* Sr₄YAu₅ (P4/mmm, tetragonal): ML-r2SCAN formation enthalpy -0.8 eV atom⁻¹